# Output of a DFT surrogate for known or invented materials

[ML-r2SCAN+rVV10] V2NiTe4 (2L) (remark: this method failed a lab check): work of separation = 0.378 J/m²
[ML-r²SCAN] Ti2Ta3V3O16(2-10) surface (P1), from the bulk band edges: ionization potential = 5.61 eV
[ML-r2SCAN with HSE06 band edges] Ba6SnTa4O18 (R-3m), H interstitial (remark: further charges may be stable): transition level above valence band (+1/0) = 4.22 eV
[ML-r2SCAN+rVV10] amorphous Si44Al26Co20B10 oxide (remark: a learned potential made the glass): formation energy = -2.79 eV/atom